Estimated by a model fitted to DFT

Calculations on Sᵢ diffusion in polar orthorhombic HfO₂ (q=0) with ML-estimated r²SCAN yield a migration barrier of 0.95 eV.